Estimates, from a fitted model

# ML-estimated bandgap [electron volts]; ML-estimated formation enthalpy [eV/atom]; ML-estimated thermal conductivity κ [W/(m K)]; ML-estimated characteristic Debye temperature [kelvins]; ML-estimated volume per atom [Å³ per atom]
Na(NH₃)₂NH₂ [No. 20] is 4.5 -0.27 2.7 394 9.2
Sr₂CoGe₂S₆O is 2.6 -1.34 1.2 279 23
H₈Ru₂.₅N₇.₅ is 2.6 0.07 4.3 399 8.7
CsAgCl1.98Br0.02 is 4.1 -1.48 0.31 137 30
Bi₂Br₁₈Ca₃Cs₃Rb₃ is 3.0 -1.76 0.28 131 37
Cu₂Ba₁.₀₁Sn₀.₉₉S₁.₆₈Se₂.₃₂ is 1.8 -0.90 0.75 236 25
K₃TaSe₄ is 2.7 -1.27 0.9 143 33
CdSb4 is 0.27 -0.02 1.2 166 30
MnCo₆P₃H₃Se₁₆ is 1.6 -0.30 2.4 193 21
BaCs6Ga3PSe11 is 2.4 -1.23 0.44 142 35
K₀.₉₆Rb₀.₀₄SbS₂O₈ is 4.6 -1.68 1.6 275 14.5
CeCd₃As₃ is 0.39 -0.58 1.9 221 25
K₂Cd(SnS₃)₂ is 2.5 -0.88 1.0 191 27
Li₀.₉In₅Ag₀.₁S₈ is 2.1 -0.82 2.3 254 22
Ba₃GeO₅ is 4.4 -2.84 1.6 307 17.2
Ba₃Co₂O₆ is 1.0 -2.26 1.7 303 15.6